ML estimates for materials that may not exist (not calculations).

ML-r²SCAN run on TiN on top of InP(110) finished: interface energy = 1.79 J/m²
ML-r²SCAN run on TaRu on top of 3C-SiC(001) finished: interface energy = 1.04 J/m²
ML-r²SCAN run on Pt5Ga3 on top of CdTe(001) finished: interface energy = 0.71 J/m²
ML-r²SCAN run on WIr on top of InAlP2(110) finished: interface energy = 1.04 J/m²
ML-r²SCAN run on Ag3In on top of c-BN(110) finished: interface energy = 3.55 J/m²
ML-r²SCAN run on PdTe on top of 4H-SiC(0001) finished: interface energy = 1.21 J/m²
ML-r²SCAN run on Sc3Si5 on top of AlN(0001) finished: interface energy = 1.38 J/m²
ML-r²SCAN run on In on top of diamond(001) finished: interface energy = 4.30 J/m²